formula; symmetry; theory; predicted band gap [eV]
CsLi3Mg6Hg9Se17; P-1, triclinic; ML-TASK; 2.0
TaSi3Pt2; P63/mmc; ML-r²SCAN; 0.0
Zr8Cd3In3Sb2Rh4; P321, trigonal; ML-r²SCAN; 0.0
ordered Sc6Mo0.5W0.5O12; P-3, trigonal; ML-r2SCANh; 3.7
Mn2V3Ni4As2RuAu3; P4mm, tetragonal; ML-r²SCAN; 0.0
C8H10KBrO6Se; P-1, triclinic; ML-r2SCAN+rVV10; 3.4
Ca2MgGa3Al4; P-4m2; ML-r²SCAN; 0.0
Bi2NiRhO8; P4/mmm, tetragonal; ML-r2SCAN+U; 0.0
Ba2AgAuO4; P2/m, monoclinic; ML-r²SCAN; 1.3
Sc2ZrCu3; Cmmm, orthorhombic; ML-r²SCAN; 0.0
CaRh3In2; P6/mmm; ML-r²SCAN; 0.0
C5N4; R3c; ML-r2SCAN+rVV10; 6.5
Ge2S3; R-3m, rhombohedral; ML-optB86b-vdW; 0.0
RbCoSnS3; P21/m; ML-r2SCAN+rVV10; 0.7
Ag3Al2In; P2/c, monoclinic; ML-GGA-PBEsol; 0.0
strontium metaborate; I422, tetragonal; ML-r²SCAN; 5.8